# ML estimates for possibly hypothetical materials

We ran ML-r2SCAN on rhombohedral Cr2HN6Ti6 (R-3) and found that its bulk modulus −V(∂P/∂V) is 235 GPa.
We ran ML-r2SCAN on tetragonal NY2 (P42/mnm) and found that its vib. free energy (298 K) is 0 meV atom⁻¹.
We ran ML-r2SCAN on tetragonal Al6MgPt (P4/mmm) and found that its mean sound velocity vm is 3.2 km s⁻¹.
We ran ML-r2SCAN with HSE06 band edges on an iron-for-copper substitution in monoclinic Cu2In2S3Se (C2) (growth conditions giving the lowest defect formation energy) (remark: further charges may be stable) and found that its E_f(q = +2, EF = E_VBM) is 0.0 eV.
We ran ML-r2SCAN on hexagonal Ge2Na3O7Sc (P63/mmc) and found that its averaged LO-phonon energy ELO is 59 meV.
We ran ML-r2SCAN+rVV10 shifted to the HSE06 gap on monoclinic Ge3H5N5O (P21/c) and found that its photon energy at which the direct absorption coefficient reaches 1 μm⁻¹ is 5.0 eV.
We ran ML-r2SCAN+rVV10 on monoclinic GaTe3Y (P21/m) and found that its high-frequency edge of the phonon DOS is 244 cm^-1.
When orthorhombic CuFrTe3Th (Pmmm) is calculated with ML-r2SCAN+rVV10, the electron effective mass along the c axis is 1.5 mₑ.